Calculated results with some random noise added

monoclinic HfO2, 1NN complex of La at a site normally held by Hf with C substituting for O
functional: approximate HSE06
transition level above valence band (-2/-3): 3.47 eV